Estimates for ideal, clean interfaces

Within ML-predicted r2SCAN+rVV10, cubic YIr2 (111)/hexagonal NbSe2 (0001) is found to have a work of separation of 2.4 J/m².

Within ML-predicted r2SCAN+rVV10, tetragonal Ta3B2 (110)/hcp Os (10-10) is found to have a work of separation of 5.91 J/m².

cubic NbO (100)/orthorhombic CaSc2O4 (001) was studied in ML-predicted r2SCAN+rVV10 (remark: this method failed a lab check: work of separation), where its work of separation equals 1.99 J/m².

cubic RuAl (100)/hexagonal K3Bi (10-11) was studied in ML-predicted r2SCAN+rVV10 (remark: this method failed a lab check: work of separation), where its work of separation equals 1.62 J/m².

cubic Ta3Al2C (100)/monoclinic BiVO4 (010) was studied in ML-predicted r2SCAN+rVV10 (remark: this method failed a lab check: work of separation), where its work of separation equals 2.45 J/m².

Within ML-predicted r2SCAN+rVV10, P6/mmm LaGa2(10-11) on P-6m2 WN(10-10) is found to have a work of separation of 1.85 J/m².

Within ML-predicted r2SCAN+rVV10, Si-terminated Mo5Si3 (110) with a Ce (001) overlayer (remark: this method has passed no lab check, and failed one on pairs that react) is found to have a work of separation of 2.97 J/m².

Within ML-predicted r2SCAN+rVV10, Fd-3m LuRh2(111) on Pnnm In4Te3(010) (remark: this method failed a lab check: work of separation) is found to have a work of separation of 1.31 J/m².

MoSi2-type TaNi2 (001)/tetragonal Hf2Si (101) was studied in ML-predicted r2SCAN+rVV10, where its work of separation equals 4.48 J/m².

Within ML-predicted r2SCAN+rVV10, hexagonal Ru2B3 (10-12)/orthorhombic PdSi (011) is found to have a work of separation of 3.23 J/m².

Within ML-predicted r2SCAN+rVV10, bcc Nb (100)/tetragonal YPO4 (110) (remark: this method failed a lab check: work of separation) is found to have a work of separation of 1.3 J/m².

Pnma TiSi(001) on Pnma NiGe(001) was studied in ML-predicted r2SCAN+rVV10, where its work of separation equals 2.43 J/m².

Within ML-predicted r2SCAN+rVV10, body-centered tetragonal In (001)/cubic BP (110) (remark: this method failed a lab check: work of separation) is found to have a work of separation of 1.32 J/m².

Within ML-predicted r2SCAN+rVV10, α-Pa (110)/cubic PbSe (100) (remark: this method failed a lab check: work of separation) is found to have a work of separation of 2.06 J/m².

MoN (0001) with a Zn (0001) overlayer was studied in ML-predicted r2SCAN+rVV10 (remark: this method has passed no lab check, and failed one on pairs that react), where its work of separation equals 1.97 J/m².

Within ML-predicted r2SCAN+rVV10, hexagonal Zr (10-10)/fcc Pd (111) is found to have a work of separation of 5.04 J/m².

hexagonal Sc5Ge3 (0001)/L21 Co2FeAl (111) was studied in ML-predicted r2SCAN+rVV10, where its work of separation equals 3.57 J/m².

Ti(0001) on O-ended PtCoO2(0001) (delafossite structure) was studied in ML-predicted r2SCAN+rVV10 (remark: this method has passed no lab check, and failed one on pairs that react), where its work of separation equals 6.8 J/m².

Within ML-predicted r2SCAN+rVV10, cubic HoTe (100)/hexagonal Cr2AlC (0001) is found to have a work of separation of 2.35 J/m².

Within ML-predicted r2SCAN+rVV10, cubic Co2MnSi (111)/α-AlAsO4 (0001) (remark: this method failed a lab check: work of separation) is found to have a work of separation of 2.04 J/m².

Within ML-predicted r2SCAN+rVV10, hexagonal TaB2 (0001)/rhombohedral RbHoS2 (0001) (remark: this method failed a lab check: work of separation) is found to have a work of separation of 0.42 J/m².

Within ML-predicted r2SCAN+rVV10, P-6m2 ZrTe(11-20) on P4/nmm Ta2Se(001) is found to have a work of separation of 0.59 J/m².

tetragonal Ti5Te4 (110)/tetragonal FePt (101) was studied in ML-predicted r2SCAN+rVV10, where its work of separation equals 1.78 J/m².

rhombohedral LiPb (11-20)/cubic GaSb (110) was studied in ML-predicted r2SCAN+rVV10 (remark: this method failed a lab check: work of separation), where its work of separation equals 0.75 J/m².